Q: What does ML-r2SCAN give for Hf3Mn2S in P4/mmm?
A: The modulus of hydrostatic compression is 122 GPa.

Q: What does ML-r2SCAN+rVV10 give for RuNb4S8 in P63/mmc?
A: The modulus of hydrostatic compression is 97 GPa.

Task: estimate the ML-r2SCAN+rVV10 result for ordered Sn0.5Ge0.5F2 in P42/mcm.
Answer: modulus of hydrostatic compression 27 GPa

Task: estimate the ML-r2SCAN result for Mg2GaNbN4 in Pmn21.
Answer: modulus of hydrostatic compression 147 GPa

Q: What does ML-r2SCAN give for YBi2O4Br in P4/mmm?
A: The modulus of hydrostatic compression is 65 GPa.

Q: What does ML-r2SCAN give for Mg6Au5As in Immm?
A: The modulus of hydrostatic compression is 83 GPa.

Q: What does ML-r2SCAN give for LaWN3 (lanthanum tungsten nitride) in C2/c?
A: The modulus of hydrostatic compression is 85 GPa.

Q: What does ML-r2SCAN give for ZrZnAl2 in I4/mmm?
A: The modulus of hydrostatic compression is 106 GPa.

Task: estimate the ML-r2SCAN result for Y3Tm3Si4 in P42/nnm.
Answer: modulus of hydrostatic compression 79 GPa

Task: estimate the ML-r2SCAN result for B2O3 (boric oxide) in Cmc21.
Answer: modulus of hydrostatic compression 181 GPa

Q: What does ML-r2SCAN give for Pt2MoGa in P-1?
A: The modulus of hydrostatic compression is 231 GPa.

Q: What does ML-r2SCAN give for Ca3Mg2Rh in P-6?
A: The modulus of hydrostatic compression is 32 GPa.

Q: What does ML-r2SCAN give for Sr3CaAs2O9 in P4/n?
A: The modulus of hydrostatic compression is 100 GPa.

Task: estimate the ML-r2SCAN result for BaTi(AsO4)2 in C2/m.
Answer: modulus of hydrostatic compression 52 GPa

Task: estimate the ML-r2SCAN+U result for K2NaFr3F12 in P-1.
Answer: modulus of hydrostatic compression 24 GPa

Task: estimate the ML-r2SCAN result for Rh6RuTe8 in P-3m1.
Answer: modulus of hydrostatic compression 111 GPa